| formula | space group | functional | shear modulus [GPa] |
|---|---|---|---|
| cubic RhBi2 | #205 | ML-r2SCAN+rVV10 | 29.5 |